{"formula": "RaCa2CdS4", "sg": "Cmmm", "xc": "ML-r2SCAN meta-GGA", "compression modulus [GPa]": 55}
{"formula": "tetragonal Ta3B2(110) on tetragonal BaTiO3(110)", "xc": "ML-r2SCAN+rVV10", "remark": "this method failed a lab check", "work of interfacial separation [J m⁻²]": 2.42}
{"formula": "Y6SbO12", "sg": "R-3", "case": "migration of the O interstitial, path: the easiest", "xc": "ML-r2SCAN on a learned potential's paths", "migration energy barrier [eV]": 1.29}
{"formula": "Cs3SiAs3O11", "sg": "I4/mmm", "xc": "ML-r2SCAN meta-GGA", "isotopically pure average lattice thermal conductivity at 300 K (r2SCAN, BTE) [W/m-K]": 1.54}
{"formula": "Ta5VGe6", "sg": "Immm", "xc": "ML-r2SCAN meta-GGA", "shear modulus G [GPa]": 99}
{"formula": "Cs3RuF6", "sg": "C2/m", "xc": "ML-r2SCAN meta-GGA", "m_h* [m_e]": 44}
{"formula": "HfTe2 contact to monolayer MoSSe (Se side down)", "xc": "ML-r2SCAN+rVV10 with HSE06 band edges", "remark": "this method failed a lab check", "barrier height Φ_Bn [eV]": 1.21}
{"formula": "Sm3AgSiS7 (10-10)", "sg": "P6_3", "xc": "ML-r2SCAN+rVV10", "remark": "4f levels left out", "IP [eV]": 5.78}
{"formula": "fluorite-type PtIn2(111) on hexagonal LaSeF(0001)", "xc": "ML-r2SCAN+rVV10", "remark": "this method failed a lab check", "work of interfacial separation [J m⁻²]": 0.72}
{"formula": "SrSnTeO6", "sg": "P312", "case": "Li-on-Sr substitution (LiSr)", "xc": "ML-HSE06 hybrid DFT", "remark": "further charges may be stable", "(0/-) thermodynamic transition level above the valence band edge [eV]": 0.94}
{"formula": "BL InAsS4", "xc": "ML-r2SCAN+rVV10", "remark": "this method failed a lab check", "interlayer separation energy [J m⁻²]": 0.249}
{"formula": "glassy Fe77C12B11", "xc": "ML-r2SCAN meta-GGA", "remark": "a learned potential made the glass", "ρ [g cm⁻³]": 7.31}